Estimates for ideal, clean interfaces

We ran estimated r²SCAN+rVV10 on TiN(100)/Mo2C(101) and found that its work of separation W_sep is 3.32 J m⁻².
When Cu(001) on top of In2O3(0001) (corundum structure) is calculated with estimated r²SCAN+rVV10 (remark: this method failed a lab check: a work of adhesion's change between two substrates), the work of separation W_sep is 1.42 J m⁻².